Estimates, from a fitted model

# ML-estimated linear thermal expansion coefficient [10⁻⁶/K]; ML-estimated Debye temperature [kelvins]; ML-estimated Young's modulus [GPa]
tetragonal N2NiSr2 (I4/mmm, no. 139): 17 329 90
HoNaO12P4: 13 447 78
Ti0.2Si0.8N: 6.3 776 280
CuMnSe2: 8.0 202 39
Y2Fe17O0.08N3.02: 10 396 190
GeNi2S4: 13 354 100
Pd4SmSn2: 14 206 90
Ga13N2: 15 294 100
cubic TiP0.049N0.931 (Fm-3m, no. 225): 10 836 450
In0.22Sn0.78: 22 148 32
Mn0.1Tc0.9: 9 418 330
CeCsSb2: 19 143 36
CaTi0.95V0.05O3: 13 628 250
CuSi2Sm: 13 439 160
Ag3Ga5NiO10: 7.6 367 120
CaMgO6Ti2: 11 667 260
LiBa2GaSe1.2S2.8: 15 253 62
CeMg2: 16 244 48
La0.9Ce0.1: 7.1 136 36
Y2.93Ba0.07GaO6: 10 481 180
cubic BCe3Sn (Pm-3m, no. 221): 10 214 80
W0.2Mo0.8: 5.1 430 350
Ge12Pt19: 12 234 140
BiO6ScTe: 6.2 403 160